# Properties predicted by machine learning for materials that may not exist (not first-principles results)

When the 1L HfS2/Re(0001) interface is calculated with ML-r2SCAN+rVV10 with HSE06 band edges (remark: this method failed a lab check), the Schottky barrier height for electrons is 0.32 eV.